Machine-learning estimates, not calculations

cubic Fe(110)/monoclinic XeF4(10-2) interface | surrogate r²SCAN+rVV10 (remark: this method failed a lab check: work of separation) | work of separation: 3.34 J/m²
cubic Fe(110)/cubic TaIr3(100) interface | surrogate r²SCAN+rVV10 | work of separation: 5.43 J/m²
rock-salt NaI(110)/rhombohedral Ca2PI(10-14) interface | surrogate r²SCAN+rVV10 | work of separation: 0.36 J/m²
β-Ta2N(0001)/MAX-phase Ti2AlN(0001) interface | surrogate r²SCAN+rVV10 | work of separation: 6.83 J/m²
tetragonal Zr2Ni(211)/hexagonal ZrNi3(10-11) interface | surrogate r²SCAN+rVV10 | work of separation: 4.55 J/m²
TaN(10-10) (P-6m2)/hexagonal NiAs(10-10) interface | surrogate r²SCAN+rVV10 | work of separation: 0.65 J/m²
cubic BaZrO3(110)/cubic ScF3(110) interface | surrogate r²SCAN+rVV10 | work of separation: 2.43 J/m²
bcc Ta(100)/L12 VIr3(100) interface | surrogate r²SCAN+rVV10 | work of separation: 5.44 J/m²
orthorhombic In4Se3(100)/orthorhombic K2PtS2(001) interface | surrogate r²SCAN+rVV10 | work of separation: 0.42 J/m²
rhombohedral LaCuO3(10-14)/cubic CoGa(110) interface | surrogate r²SCAN+rVV10 | work of separation: 2.28 J/m²
tetragonal V3B2(201)/orthorhombic Bi2S3(100) interface | surrogate r²SCAN+rVV10 (remark: this method failed a lab check: work of separation) | work of separation: 2.12 J/m²
hexagonal TaB2(10-11)/monoclinic Ba2ZnO3(001) interface | surrogate r²SCAN+rVV10 (remark: this method failed a lab check: work of separation) | work of separation: 1.2 J/m²
tetragonal Sn(101)/half-Heusler VFeSb(110) interface | surrogate r²SCAN+rVV10 (remark: this method failed a lab check: work of separation) | work of separation: 1.99 J/m²
perovskite Ti3AlC(100)/hexagonal YGa2(11-20) interface | surrogate r²SCAN+rVV10 | work of separation: 2.91 J/m²
Zn(0001) in contact with MgTiO3(10−14) (ilmenite structure) | surrogate r²SCAN+rVV10 (remark: this method failed a lab check: a work of adhesion's change between two substrates) | work of separation: 0.56 J/m²
α-Pt2Si(100)/fluorite-type HgF2(100) interface | surrogate r²SCAN+rVV10 (remark: this method failed a lab check: work of separation) | work of separation: 2.14 J/m²
cubic MgAl2O4(100)/orthorhombic AgCuS(010) interface | surrogate r²SCAN+rVV10 | work of separation: 1.43 J/m²
V(110) on Si-ended W5Si3(110) (W5Si3 structure) | surrogate r²SCAN+rVV10 (remark: this method has passed no lab check, and failed one on pairs that react) | work of separation: 4.77 J/m²
chalcopyrite AgAlTe2(103)/antifluorite Li2O(111) interface | surrogate r²SCAN+rVV10 | work of separation: 0.27 J/m²
I41/a BaMoO4(001) on P4mm BaTiO3(100) | surrogate r²SCAN+rVV10 | work of separation: 1.18 J/m²
orthorhombic ZrGe2(010)/cubic ZrB12(100) interface | surrogate r²SCAN+rVV10 | work of separation: 3.37 J/m²
monoclinic Ta2O5(100)/orthorhombic SrCaSi(001) interface | surrogate r²SCAN+rVV10 | work of separation: 1.15 J/m²
β-Ta2N(11-2-1)/wolframite InNbO4(010) interface | surrogate r²SCAN+rVV10 (remark: this method failed a lab check: work of separation) | work of separation: 2.34 J/m²
cubic TiRu(100)/tetragonal AgGaSe2(101) interface | surrogate r²SCAN+rVV10 (remark: this method failed a lab check: work of separation) | work of separation: 2.64 J/m²
I-42m Ag2BaGeS4(001) on I4/mmm Ba2HfS4(001) | surrogate r²SCAN+rVV10 | work of separation: 0.59 J/m²
Fm-3m Cu(100) on Fm-3m PbF2(111) | surrogate r²SCAN+rVV10 (remark: this method failed a lab check: work of separation) | work of separation: 0.68 J/m²
trigonal Ta2C(01-11)/cubic ScPt3(100) interface | surrogate r²SCAN+rVV10 | work of separation: 4.8 J/m²
cubic LaMg(110)/orthorhombic Ti6Ge5(011) interface | surrogate r²SCAN+rVV10 | work of separation: 2.12 J/m²
cubic NaF(100)/γ-AgI(110) interface | surrogate r²SCAN+rVV10 | work of separation: 0.19 J/m²
orthorhombic AlO2H(100)/trigonal SrMg2N2(10-11) interface | surrogate r²SCAN+rVV10 | work of separation: 1.17 J/m²
P63/mmc Zr3Al3C5(0001) on R-3m LiPb(11-20) | surrogate r²SCAN+rVV10 | work of separation: 1.52 J/m²
I-42d CuAlSe2(110) on Cc Cu2SnS3(010) | surrogate r²SCAN+rVV10 | work of separation: 1.37 J/m²